Q: What does ML-r2SCAN+rVV10 with HSE06 band edges give for niobium carbide (100)/ML bismuth selenide (remark: this method failed a lab check)?
A: The electron Schottky barrier is -0.89 eV.